These calculated values have been blurred a little, so none is exact.

We report the approximate r²SCAN E_mig within the (0 0 1) plane for interstitial zinc (Zn(i)) diffusion in bulk 2H-tungsten diselenide (doubly positive) as 0.3 eV.
Entry for interstitial tin (Sn(i)) diffusion in orthorhombic disilicon dinitride oxide (doubly positive): approximate r²SCAN barrier to migration in the [0 0 1] direction = about 0.82 eV.
When vacancy-assisted diffusion of substitutional oxygen on sulfur sites in zinc-blende ZnS (net charge 0) is treated with approximate r²SCAN, the 3D migration energy barrier E_m is about 2.66 eV.
Note that the approximate r²SCAN 3D migration energy barrier E_m for Ni migration by the vacancy mechanism in MgO (Fm-3m, rock-salt, on Mg's site, paired with a vacancy of Mg, charge -2, unpaired electrons: 2) is about 2.0 eV.
The E_mig within the (0 0 1) plane for vacancy-assisted diffusion of substitutional magnesium on gallium sites in wurtzite gallium nitride (net charge -4) (remark: The guest and the vacancy have formal charges of one sign, so they may repel, and be kept together only by the definition), according to approximate HSE, is 2.20 eV.
The barrier to migration in the [0 1 0] direction obtained with approximate HSE for interstitial carbon (C(i)) diffusion in β-gallium oxide (net charge +4) is 1.69 eV.
Q: What is the approximate HSE 3D migration energy barrier E_m for interstitial gold (Au(i)) diffusion in tetragonal strontium titanate (singly positive)? A: 1.82 eV.
According to approximate HSE, the 3D migration energy barrier E_m for vacancy-assisted diffusion of substitutional selenium on sulfur sites in zinc-blende ZnS (net charge 0) (remark: The r2SCAN search in 64 sites also met a path whose top is at only about 2.9 eV; The lowest form's or the saddle's largest moves, in the smaller cell and then in HSE06, add up to over 0.8 Å, so HSE06's value is less sure) equals 2.78 eV.
Here the 3D migration energy barrier E_m for interstitial palladium (Pd(i)) diffusion in wurtzite zinc oxide (net charge 0) is given by approximate r²SCAN as about 0.57 eV.
Q: What is the approximate HSE 3D migration energy barrier E_m for interstitial chromium (Cr(i)) diffusion in diamond-cubic carbon (net charge 0) (remark: At the highest saddle the closed shell isn't the lowest electronic state)? A: about 2.31 eV.
For a system consisting of Cr migration by the interstitial mechanism in SiO2 (P3221, α-quartz, charge 0, unpaired electrons: 4), the approximate HSE barrier to migration in the [0 0 1] direction is about 1.0 eV.
